L21 Rh₂MnAl, (100) face | ML-DFT (r2SCAN) | surface energy per unit area 2.45 J m⁻²
gold containing dissolved iodine at 400 kelvin | ML-DFT (r2SCAN) | intergranular segregation free energy -0.77 eV
Pnnm RuP2(010) on Cmc21 Cs2S3(010), fit 2 | ML-r2SCAN+rVV10 with HSE06 band edges | barrier height for holes going from RuP₂ to Cs₂S₃ -0.16 eV
Rb₂CsHoF₆ [P2₁/c, monoclinic], paired Cs-on-Rb and Rb-on-Cs antisites, charge: 0 | ML-DFT (r2SCAN) | energy required to interchange two atoms on nearby lattice sites 0.05 eV
Y₄Hf₃Nb₄B₈ [P4mm, tetragonal] | ML-DFT (r2SCAN) | heat of formation -0.53 eV/atom
interface between Zr₃Si₂ and CdSe(0001) | ML-r2SCAN with HSE06 band edges (remark: this method failed a lab check) | n-SBH -0.53 eV
β-Al₀.₂₅In₀.₂₅Ga₁.₅O₃/β-Al₁.₅Ga₀.₅O₃ heterojunction, strained to β-Ga₂O₃ (001) | an ML model of a dielectric-dependent hybrid + spin-orbit coupling (remark: this method failed a lab check) | barrier height for electrons going from β-Al₀.₂₅In₀.₂₅Ga₁.₅O₃ to β-Al₁.₅Ga₀.₅O₃ 1.25 eV
Rh(100) on a Li₂ZrF₆(202̄1) substrate | ML-r2SCAN+rVV10 with HSE06 band edges (remark: this method failed a lab check) | n-SBH 2.21 eV
GaAlAs₂ [I4̄2d, tetragonal], Si_As | an ML model of the study of a defect (r2SCAN+rVV10, against HSE06's band edges) (remark: further charges may be stable) | defect formation energy E_f (EF at midgap, most favorable chemical potentials) 0.55 eV
CaAgPd₂Ga₂ [P3̄m1, trigonal] | ML-DFT (r2SCAN) | G-modulus 29.0 GPa
BiLaS₃ [R3c, rhombohedral], interstitial S diffusion, path: the easiest | ML-r2SCAN on a learned potential's paths | migration barrier 0.49 eV
ScNiSn [P6̄2m, hexagonal] | ML-DFT (r2SCAN) (remark: without LO-TO splitting) | maximum zone-center phonon frequency (no LO-TO splitting) 253 cm-1
interface between TiPt₃ and InAlAs₂(110) | ML-DFT (r2SCAN) | areal energy density of the interface 0.63 J m⁻²
SrNiSi3 [I4mm], (112) surface | ML-DFT (r2SCAN) | surface energy per unit area 1.00 J m⁻²
Ca₃HfMg₃Ti₂ [Imm2, orthorhombic] | ML-DFT (r2SCAN) | heat of formation 0.13 eV/atom
BiMnSnS₆ [P4₂nm, tetragonal] | ML-r2SCAN+U (remark: without LO-TO splitting) | maximum zone-center phonon frequency (no LO-TO splitting) 350 cm-1
V₇Fe₅Cu₃P₄O₃₈ [P4̄, tetragonal] | ML-r2SCAN+U | estimated band-gap energy 1.51 eV
tin(IV) selenide [Ibam, orthorhombic], (310) face | ML-r2SCAN+rVV10 | surface energy per unit area 0.16 J m⁻²
HfBe₉P₄N₁₄ [P4/ncc, tetragonal] | ML-DFT (r2SCAN) | CBM effective mass 0.90 m_e
ScNbCoAl₃ [P6₃mc, hexagonal] | ML-DFT (r2SCAN) | bulk modulus B0 135 GPa
Ca₅NbCo₆ [Immm, orthorhombic] | ML-DFT (r2SCAN) | bulk modulus B0 50.2 GPa
a-Zr₀.₈La₀.₂O₁.₉/4H-SiC | ML-r2SCAN with hybrid band edges (remark: a learned potential made the glass; this method failed a lab check) | electron barrier height 0.32 eV
trigonal La₂O₃(0001)/K₂PtCl₄(111) junction | ML-r2SCAN+rVV10 with HSE06 band edges | barrier height for holes going from La₂O₃ to K₂PtCl₄ 0.31 eV
BaMgBiF [P4/nmm, tetragonal], Au_Bi | an ML model of the study of a defect (r2SCAN+rVV10, against HSE06's band edges) (remark: further charges may be stable) | defect formation energy E_f (EF at midgap, most favorable chemical potentials) 1.13 eV
Li₃Cu₂Ag₄P₃S₁₂ [C2, monoclinic] | ML-vdW-DF3-opt2 | estimated band-gap energy 1.65 eV
K solute in hcp Co at 650 K | ML-DFT (r2SCAN) | intergranular segregation free energy -1.74 eV
Sr4RuIO11 [Pna21] | ML-hybrid DFT (HSE06) | electronic contribution to the dielectric constant 3.88
Ba₀.₅Pb₀.₅Hf₀.₂₅Ti₀.₇₅O₃/LaSc₀.₇₅Lu₀.₂₅O₃ heterojunction, strained to KNbO₃ (001) | an ML model of a dielectric-dependent hybrid + spin-orbit coupling (remark: this method failed a lab check) | barrier height for electrons going from Ba₀.₅Pb₀.₅Hf₀.₂₅Ti₀.₇₅O₃ to LaSc₀.₇₅Lu₀.₂₅O₃ 3.10 eV
bowieite (rhodium sesquisulfide), (100) face, from the bulk band edges | ML-hybrid DFT (HSE06) | IP 5.67 eV
YSiHClF₃ [Cmcm, orthorhombic] | ML-hybrid DFT (HSE06) | estimated band-gap energy 3.55 eV
interface between Co and AlGaN₂(101̄0) | ML-r2SCAN with HSE06 band edges (remark: this method failed a lab check) | n-SBH 2.08 eV
Hf₃SbP₆O₁₉F₇ [P2₁, monoclinic], (101̄) face, from the bulk band edges | ML-r2SCAN+rVV10 | IP 7.64 eV